Calculated results with some random noise added

o-HfO2 (space group Pca21, no. 29), Si_Hf–Ta_Hf center by approximate HSE06 -> E_bind (neutral pair from neutral constituents, positive if bound) 0.42 eV
bixbyite In2O3, Hf_In–Zr_In center by approximate HSE06 -> E_bind (Fermi level at the host's own trapped hole's level, positive if bound) -0.6 eV
ZnTe (space group F-43m, no. 216), N_Te–H_i center by approximate HSE06 (remark: the host may rearrange around N_Te–H_i(-2)) -> E_bind (N_Te′ + H_i′ -> (N_Te-H_i)′′, positive if bound) 0.65 eV
HfZrO4 (space group Pc, no. 7), Al_Zr–V_O center, an ordered alloy by approximate HSE06 -> (+/2+) level relative to the valence band maximum 0.26 eV
beta-Si3N4, Al_Si–C_Si center by approximate HSE06 -> E_bind (neutral pair from neutral constituents, positive if bound) 1.16 eV
romarchite (SnO), F_O–F_O center by approximate HSE06 -> E_bind (neutral pair from neutral constituents, positive if bound) -0.3 eV
ordered zinc-blende SiGe, Fe diffusing interstitially, q = +1, unpaired electrons: 3 by approximate HSE06 (remark: The search reached its limit of time before it had tried every likely hop, so a lower path is likelier than usual) -> three-dimensional migration energy 0.38 eV
monoclinic ZrO2 (space group P21/c), Ge on Zr's site next to interstitial F by approximate HSE06 (remark: Ge_Zr–F_i can rearrange into a lower defect) -> (3-/-) level relative to the valence band maximum 3.28 eV